Os(0001) on KMgF3(110)
functional: ML-r2SCAN+rVV10 with HSE06 band edges
φBn: 3.74 eV